# Estimates from a network trained on simulations for possibly hypothetical materials (not first-principles results)

With ML-r2SCAN + SOC, we obtain for Sr2SeCl2 [I4/mmm] a valence-band spin splitting of 0.00 meV.
Calculations on SnTl2Na2Br6 [C2/m, monoclinic] with ML-r2SCAN + SOC yield a valence-band spin splitting of 0.00 meV.
Calculations on Bi3SbO6 [R-3m] with ML-r2SCAN + SOC yield a valence-band spin splitting of 0.00 meV.
Calculations on Rb3CeP2S8 [P21] with ML-r2SCAN + SOC yield a valence-band spin splitting of 1.14 meV.